Estimated by a model fitted to DFT

At the ML-r²SCAN+rVV10 level, Pmmn TaNi3(010) on P63/mmc Ru(10-10) shows a work of separation (WoS) of 5.31 J/m2.

According to ML-r²SCAN+rVV10, P63/mmc Pt2Si3(0001) on P63/mmc Tc(10-10) has a work of separation (WoS) of 3.78 J/m2.